Crystal & Symmetry & System & Method & Remark & Result \\
\hline
orthorhombic Fe$_{11}$NiY & Imm2 & - & ML-r2SCAN & - & plasma energy 3.56 eV \\
La$_{3}$Sn$_{7}$/SiGe (110) Schottky contact & - & - & ML-r2SCAN & - & interfacial energy γ 0.41 J/m² \\
tetragonal Bi$_{8}$MgTe$_{9}$As$_{8}$S$_{2}$ & P4/mmm & - & ML-r2SCAN+rVV10 & - & G-modulus 24.7 GPa \\
amorphous SiO$_{2}$/HfO$_{2}$ interface modified by an oxide layer of 75 at.% Gd and 25 at.% Pm on a cation basis & - & - & ML-r2SCAN & a learned potential made the glass; this method failed a lab check; the HfO2 is largely crystalline & threshold voltage shift -0.477 V \\
SrSO4 & P21/c & Nb on S's site & ML-HSE06 & further charges may be stable & (0/-1) defect level above the top of the valence band 4.59 eV \\
rhombohedral Tc$_{2}$SrO$_{6}$ & R3 & neutral V$_{\mathrm{O}}$ center, O-rich & ML-r2SCAN & - & formation enthalpy 3.18 eV \\
monoclinic NiMg$_{3}$Si$_{3}$ & C2/m & (Mg_Si + Si_Mg) defect complex, charge: 0 & ML-r2SCAN & - & formation energy of a close antisite pair 1.45 eV \\
BiFe2SbO8 & P2 & - & ML-HSE06 & - & high-frequency dielectric constant ε$_{∞}$ 5.39 \\